Rough figures, taken from calculations and perturbed at random

{"compound": "alpha-GaN", "system": "Ge on Ga's site next to a vacancy of Ga", "method": "approximate HSE06", "fixed-charge binding energy for Ge_Ga(+1) + v_Ga(-1) → Ge_Ga–v_Ga(0) [eV]": 0.99}